Estimates for ideal, clean interfaces

| Compound | Functional | Remark | Result |
|---|---|---|---|
| P63/mmc Mg(0001) on Im-3m Ra(100) | ML-estimated r2SCAN+rVV10 | - | work of separation (WoS) 0.79 J/m2 |
| cubic PdCu3 (110)/tetragonal Ba3SiO5 (110) junction | ML-estimated r2SCAN+rVV10 | this method failed a lab check: work of separation | work of separation (WoS) 1.31 J/m2 |
| W (110)–andalusite-structured Al2SiO5 (101) interface | ML-estimated r2SCAN+rVV10 | this method failed a lab check: a work of adhesion's change between two substrates | interfacial cleavage energy 1.42 J/m2 |
| P63/mcm Hf5Si3(0001) on R-3m Ba2NF(01-12) | ML-estimated r2SCAN+rVV10 | this method failed a lab check: work of separation | work of separation (WoS) 1.84 J/m2 |